Estimates for ideal, clean interfaces

[estimated r²SCAN+rVV10] Ir(001)/orthorhombic perovskite-structured SrSnO3(001) (remark: this method failed a lab check: a work of adhesion's change between two substrates): work of separation = 2.55 J/m2
[estimated r²SCAN+rVV10] RbCl(100) covered by IrO2(110) (remark: this method failed a lab check: work of separation): work of separation = 0.8 J/m2
[estimated r²SCAN+rVV10] Rh(111) covered by Nb4N5(001): work of separation = 3.2 J/m2
[estimated r²SCAN+rVV10] Sb2S3(101) covered by RuO2(100) (remark: this method failed a lab check: work of separation): work of separation = 0.72 J/m2
[estimated r²SCAN+rVV10] MgF2(110) covered by InAs(110): work of separation = 0.3 J/m2
[estimated r²SCAN+rVV10] Fm-3m MgS(100) on F-43m CuCl(110): work of separation = 0.52 J/m2
[estimated r²SCAN+rVV10] Bi2Te3(0001) covered by Zr5Te4(100) (remark: this method failed a lab check: work of separation): work of separation = 0.36 J/m2
[estimated r²SCAN+rVV10] Y4C5(010) covered by Hf3AlN(010): work of separation = 3.66 J/m2
[estimated r²SCAN+rVV10] ZnSe(110) covered by CoSi(100) (remark: this method failed a lab check: work of separation): work of separation = 0.93 J/m2
[estimated r²SCAN+rVV10] Ca(111)/rhombohedral MoB2-structured MoB2(10−14) (remark: this method has passed no lab check, and failed one on pairs that react): work of separation = 2.51 J/m2
[estimated r²SCAN+rVV10] HgCdTe2(100) [zincblende (110)] covered by Ta5B6(010) (remark: this method failed a lab check: work of separation): work of separation = 1.17 J/m2
[estimated r²SCAN+rVV10] Pm-3m SrTiO3(100) on P4/nmm SnO(001): work of separation = 0.51 J/m2
[estimated r²SCAN+rVV10] SrO(100) covered by Pt(111) (remark: this method failed a lab check: work of separation): work of separation = 1.18 J/m2
[estimated r²SCAN+rVV10] Zn(0001)/rutile-structured IrO2(100) (remark: this method has passed no lab check, and failed one on pairs that react): work of separation = 2.51 J/m2
[estimated r²SCAN+rVV10] R-3m PtCoO2(01-12) on Pm-3m RuAl(100): work of separation = 3.27 J/m2
[estimated r²SCAN+rVV10] I-42m Cu2ZnGeSe4(001) on I-4 Cu2ZnSnS4(100): work of separation = 0.68 J/m2
[estimated r²SCAN+rVV10] Ni2Ge(100) covered by Nb(100): work of separation = 3.83 J/m2
[estimated r²SCAN+rVV10] I4/mmm In(110) on P63/mmc Mg(10-10): work of separation = 1.21 J/m2
[estimated r²SCAN+rVV10] Ca(001)/FeB-structured TiSi(210) (remark: this method has passed no lab check, and failed one on pairs that react): work of separation = 1.78 J/m2
[estimated r²SCAN+rVV10] Fe2B(101) covered by NbAs(001): work of separation = 4.67 J/m2
[estimated r²SCAN+rVV10] MgV2O6(001) covered by AlGaN2(110) [wurtzite (10-10)]: work of separation = 1.44 J/m2
[estimated r²SCAN+rVV10] Ni(111)/SrO-terminated cubic perovskite-structured SrTiO3(001) (remark: this method failed a lab check: a work of adhesion's change between two substrates): work of separation = 1.09 J/m2
[estimated r²SCAN+rVV10] Sr(111) on Li3PO4(010) (lithiophosphate structure) (remark: this method failed a lab check: a work of adhesion's change between two substrates): work of separation = 0.44 J/m2
[estimated r²SCAN+rVV10] SrSn2As2(0001) covered by Mo2B(101): work of separation = 1.95 J/m2